Approximate values from a learned model for possibly hypothetical materials:

We ran ML-DFT (r2SCAN) on CuNiSi2 (Pnma, no. 62) and found that its ρ × λ (worst axis) is 24.0 ×10⁻¹⁶ Ω m².

We ran ML-DFT (r2SCAN) on Ti2B3C4N3 (I4mm, no. 107) and found that its ρ × λ (worst axis) is 180 ×10⁻¹⁶ Ω m².

When LuPtSn (P-62m) is calculated with ML-DFT (r2SCAN), the ρ × λ (worst axis) is 46.3 ×10⁻¹⁶ Ω m².

When Ba6Rh5Au (Immm) is calculated with ML-DFT (r2SCAN), the ρ × λ (worst axis) is 34.7 ×10⁻¹⁶ Ω m².

When Al8V4Ti (I4/mmm, no. 139) is calculated with ML-DFT (r2SCAN), the ρ × λ (worst axis) is 41.0 ×10⁻¹⁶ Ω m².

We ran ML-DFT (r2SCAN) on Sc4Ni3Zn16 (P4/mmm) and found that its ρ × λ (worst axis) is 23.4 ×10⁻¹⁶ Ω m².

We ran ML-DFT (r2SCAN) on Fe4Te3Se3 (P312, no. 149) and found that its ρ × λ (worst axis) is 91 ×10⁻¹⁶ Ω m².

When Zr2LiS4 (R-3m, no. 166) is calculated with ML-DFT (r2SCAN), the ρ × λ (worst axis) is 197 ×10⁻¹⁶ Ω m².

When LaPd2GeSi (I4mm) is calculated with ML-DFT (r2SCAN), the ρ × λ (worst axis) is 15.8 ×10⁻¹⁶ Ω m².

We ran ML-DFT (r2SCAN) on Al8CaLa3 (R3m, no. 160) and found that its ρ × λ (worst axis) is 21.8 ×10⁻¹⁶ Ω m².

We ran ML-r2SCAN+rVV10 on Sn7Cu9Se4S10 (P-31m, no. 162) and found that its ρ × λ (worst axis) is 75 ×10⁻¹⁶ Ω m².

When Sc2MgAu4Ga (R-3m) is calculated with ML-DFT (r2SCAN), the ρ × λ (worst axis) is 13.5 ×10⁻¹⁶ Ω m².

When FeGd2Si2 (C2/m, no. 12) is calculated with ML-DFT (r2SCAN), the ρ × λ (worst axis) is 72 ×10⁻¹⁶ Ω m².

We ran ML-DFT (r2SCAN) on Ag4In4Ba3 (Immm, no. 71) and found that its ρ × λ (worst axis) is 31.4 ×10⁻¹⁶ Ω m².

When Ta5Y9O5 (P4/n, no. 85) is calculated with ML-DFT (r2SCAN), the ρ × λ (worst axis) is 49.9 ×10⁻¹⁶ Ω m².

When Ta3NbGe2Ag2 (P3m1, no. 156) is calculated with ML-DFT (r2SCAN), the ρ × λ (worst axis) is 32.6 ×10⁻¹⁶ Ω m².